Estimated by a model fitted to DFT

surrogate HSE06 gives the Pd_Si-C_i complex in 4H-SiC (remark: shallow levels aren't counted) a transition level above valence band (+2/+1) of 0.29 eV.
ML-estimated HSE06 predicts that P substituting for O adjacent to a single Sc atom replacing Hf in polar orthorhombic HfO2 has a binding energy of the neutral pair of 2.46 eV.